# A fitted model's guesses

With ML-r²SCAN, we obtain for amorphous Ni30Fe33Al28P9 (remark: a learned potential made the glass; the modulus is about 15% above a fully relaxed glass's) an E of 135 GPa.
Calculations on SiGe3Se6S2 (#121) with ML-r²SCAN+rVV10 yield an E_form of -0.4 eV per atom.
With ML-r²SCAN, we obtain for Ti2TaPt (#40) an estimated bandgap of 0.0 eV.
Calculations on In0.25Ga0.75P0.375Sb0.625/GaAsSb (25% Sb), (001) orientation, at the in-plane lattice constant of InP with ML-HSE06 with spin–orbit coupling (remark: this method failed a lab check) yield a valence band lineup (In0.25Ga0.75P0.375Sb0.625 measured from GaAs0.75Sb0.25) of 0.2 eV.
With ML-r²SCAN, quasi-harmonic to first order, we obtain for AlTiNbO6 (#102) a direction-averaged linear expansion coefficient αL(300 K) computed with the r2SCAN functional of 7 ppm/°C.
Calculations on YHfHgF9 (#123) with ML-r²SCAN yield a static dielectric constant κ of 9.
Calculations on Fe (110) in contact with rock salt-type NaCl (110) with ML-r²SCAN+rVV10 with HSE06 band edges yield an n-type SBH of 2.2 eV.
With ML-r²SCAN+rVV10, we obtain for the (10-12) surface of Ca5OSe4 (#163) a valence band maximum below the vacuum level of 4.7 eV.